Estimates from a network trained on simulations:

With ML-r²SCAN, we obtain for Sn5Ge5AsIr in Pmc21 a modulus of rigidity of 38.5 GPa.
With ML-r²SCAN, we obtain for the neutral Vac(S) defect in LiCrV2S4 in P3m1 (S-rich) a formation energy of 3.23 eV.
Calculations on the H(i) defect in Zr3TiO8 in C2 (in the growth that favours it most) with ML-r²SCAN with HSE06 band edges (remark: further charges may be stable) yield a midgap formation energy of 0.32 eV.
With ML-r²SCAN, we obtain for NaTaCo3S8 in C222 a modulus of rigidity of 16.7 GPa.
With ML-r²SCAN, we obtain for the (111) surface plane of BaPd2Au2 in Fddd an electron work function of 3.28 eV.
Calculations on melt-quenched amorphous Te–Al–Sr–O–N (25.2 at.% Te, 11.8 at.% Al, 2.4 at.% Sr, 40.6 at.% O and 20 at.% N) with ML-r²SCAN (remark: a learned potential made the glass) yield a formation energy per atom of -1.50 eV/atom.
Calculations on the Au (001)/Ca-terminated orthorhombic perovskite-structured CaZrO3 (010) interface with ML-r²SCAN+rVV10 with HSE06 band edges yield a φBn of 2.83 eV.
With ML-r²SCAN+rVV10, we obtain for melt-quenched amorphous Al–B–O–N (36.5 at.% Al, 10.3 at.% B, 19.1 at.% O and 34 at.% N) (remark: a learned potential made the glass) an elastic modulus (E) of 197 GPa.
With ML-r²SCAN+U, we obtain for Te4CoBr6F in Cm an estimated energy gap of 1.13 eV.
Calculations on amorphous Ga0.7Mg0.3O1.16N0.13 on 4H-SiC with ML-r²SCAN with hybrid band edges (remark: a learned potential made the glass; this method failed a lab check) yield a conduction band step from 4H-SiC to Ga0.7Mg0.3O1.16N0.13 of -0.88 eV.
With ML-r²SCAN, we obtain for Y4AuSe3 in Cmmm a modulus of rigidity of 37.2 GPa.
Calculations on a single zirconium impurity atom in P in R-3m with ML-r²SCAN+rVV10 yield an impurity solution energy relative to its pure element of -0.97 eV.